87GeO2–13Sc2O3 glass (mol%) / ML-DFT-r2SCAN (remark: a learned potential made the glass) / estimated band gap Eg including band-tail states 3.65 eV
Sb28Ge11Si13Te48 glass / ML-r²SCAN+D3 (remark: a learned potential made the glass) / estimated band gap excluding tail states 1.05 eV
Si0.66Ta0.34O1.773N0.265 glass / ML-DFT-r2SCAN (remark: a learned potential made the glass) / estimated band gap Eg including band-tail states 2.89 eV
Sb21Si16S63 glass / ML-r²SCAN+D3 (remark: a learned potential made the glass) / estimated band gap excluding tail states 2.27 eV
Ge32As13Se55 glass / ML-r²SCAN+D3 (remark: a learned potential made the glass) / estimated band gap excluding tail states 1.55 eV
amorphous As49Te40S11 / ML-r²SCAN+D3 (remark: a learned potential made the glass) / estimated band gap excluding tail states 1.13 eV
amorphous Si62Ta17Sr15Y6 oxynitride with 23% N / ML-DFT-HSE06 (remark: a learned potential made the glass) / estimated band gap Eg including band-tail states 3.96 eV
76.5MgO–16Al2O3–7.4Sc2O3 glass (mol%) / ML-DFT-r2SCAN (remark: a learned potential made the glass) / estimated band gap Eg including band-tail states 3.66 eV